Al0.375Ga0.625As0.1875Sb0.8125/GaAs0.1875Sb0.8125 on InAs(001) / ML-HSE06 with spin–orbit coupling (remark: this method failed a lab check) / CBO (second layer − the first layer): -0.36 eV
junction between Ge and Si0.78125Ge0.21875 grown on Si0.21875Ge0.78125(110) / ML-HSE06 with spin–orbit coupling (remark: this method failed a lab check) / CBO (second layer − the first layer): -0.32 eV
junction between In0.4375Ga0.5625As0.5Sb0.5 and Al0.75Ga0.25Sb grown on InP(001) / ML-HSE06 with spin–orbit coupling (remark: this method failed a lab check) / CBO (second layer − the first layer): 0.55 eV
Si0.15625Ge0.84375/Si0.0625Ge0.9375 on Si0.75Ge0.25(110) / ML-HSE06 with spin–orbit coupling (remark: this method failed a lab check) / CBO (second layer − the first layer): 0.01 eV
InN/Hg0.4375Zn0.5625S on Ge(110) / ML-HSE06 with spin–orbit coupling (remark: this method failed a lab check) / CBO (second layer − the first layer): 0.26 eV
junction between GaAs and AlAs0.9375Sb0.0625 grown on In0.375Ga0.625As(001) / ML-HSE06 with spin–orbit coupling (remark: this method failed a lab check) / CBO (second layer − the first layer): 0.31 eV
AlSb/In0.4375Al0.5625Sb on AlSb(110) / ML-HSE06 with spin–orbit coupling (remark: this method failed a lab check) / CBO (second layer − the first layer): -0.13 eV
junction between In0.5Al0.4375Ga0.0625As and Zn0.4375Mg0.5625S grown on InP(110) / ML-HSE06 with spin–orbit coupling (remark: this method failed a lab check) / CBO (second layer − the first layer): 0.22 eV
junction between Zn0.875Mg0.125S0.0625Se0.9375 and Zn0.125Mg0.875S0.3125Se0.6875 grown on In0.25Ga0.75As(001) / ML-HSE06 with spin–orbit coupling (remark: this method failed a lab check) / CBO (second layer − the first layer): 0.34 eV
junction between GaSb and InAs0.3125P0.6875 grown on In0.125Al0.875Sb(001) / ML-HSE06 with spin–orbit coupling (remark: this method failed a lab check) / CBO (second layer − the first layer): -0.48 eV
junction between Si and In0.25Al0.75P grown on Ge(110) / ML-HSE06 with spin–orbit coupling (remark: this method failed a lab check) / CBO (second layer − the first layer): 0.38 eV
junction between In0.8125Al0.1875As and In0.4375Al0.5625As grown on Al0.625Ga0.375Sb(001) / ML-HSE06 with spin–orbit coupling (remark: this method failed a lab check) / CBO (second layer − the first layer): 0.46 eV
GaAs/GaAs0.8125Sb0.1875 on Si0.25Ge0.75(001) / ML-HSE06 with spin–orbit coupling (remark: this method failed a lab check) / CBO (second layer − the first layer): 0.00 eV
junction between ZnS0.1875Te0.8125 and In0.125Al0.125Ga0.75As grown on InP(001) / ML-HSE06 with spin–orbit coupling (remark: this method failed a lab check) / CBO (second layer − the first layer): -0.84 eV
junction between In0.1875Al0.8125As and AlAs0.625Sb0.375 grown on In0.82Al0.18As(001) / ML-HSE06 with spin–orbit coupling (remark: this method failed a lab check) / CBO (second layer − the first layer): 0.08 eV
junction between GaSb and Al0.125Ga0.875As0.3125Sb0.6875 grown on InAs(001) / ML-HSE06 with spin–orbit coupling (remark: this method failed a lab check) / CBO (second layer − the first layer): -0.23 eV